Estimated by a model fitted to DFT

Fm-3m LiI(100) on F-43m InAs(110)
functional: surrogate r2SCAN+rVV10
interface separation energy: 0.36 J/m²

PdSb2 (110) deposited on DyH2 (111)
functional: surrogate r2SCAN+rVV10
interface separation energy: 1.79 J/m²

Cu2HgSiTe4 (001) deposited on Ba2SnO4 (001)
functional: surrogate r2SCAN+rVV10
interface separation energy: 0.76 J/m²

RuAl2 (111) deposited on BaGeF6 (01-12)
functional: surrogate r2SCAN+rVV10
interface separation energy: 0.81 J/m²

Pm-3m SrMg(110) on R-3 ZnTiO3(10-14)
functional: surrogate r2SCAN+rVV10
remark: this method failed a lab check: work of separation
interface separation energy: 1.67 J/m²

I-42m V3S(110) on Fm-3m NaI(100)
functional: surrogate r2SCAN+rVV10
remark: this method failed a lab check: work of separation
interface separation energy: 0.52 J/m²

Zr5Te6 (11-20) deposited on Nb2Se3 (10-1)
functional: surrogate r2SCAN+rVV10
interface separation energy: 0.94 J/m²

Zr5Ge3 (10-10) deposited on SrBi2Ta2O9 (100)
functional: surrogate r2SCAN+rVV10
remark: this method failed a lab check: work of separation
interface separation energy: 3.83 J/m²

LiOH (001) deposited on RbLaO2 (10-14)
functional: surrogate r2SCAN+rVV10
interface separation energy: 0.57 J/m²

Ta2Si (112) deposited on Na3P (0001)
functional: surrogate r2SCAN+rVV10
remark: this method failed a lab check: work of separation
interface separation energy: 2.09 J/m²

Ti3Se4 (10-10) deposited on YAg (110)
functional: surrogate r2SCAN+rVV10
interface separation energy: 1.98 J/m²

V2GaC (0001) deposited on Ti3Al (0001)
functional: surrogate r2SCAN+rVV10
interface separation energy: 5.27 J/m²

I4/mmm MoSi2(101) on I41/a HfGeO4(112)
functional: surrogate r2SCAN+rVV10
remark: this method failed a lab check: work of separation
interface separation energy: 1.92 J/m²

Pd3Sn (100) deposited on YSb (100)
functional: surrogate r2SCAN+rVV10
interface separation energy: 2.6 J/m²

AlTi4N3 (0001) deposited on Ba2MgWO6 (111)
functional: surrogate r2SCAN+rVV10
remark: this method failed a lab check: work of separation
interface separation energy: 1.88 J/m²

Cu3Sn (100) deposited on PdHg (101)
functional: surrogate r2SCAN+rVV10
interface separation energy: 2.18 J/m²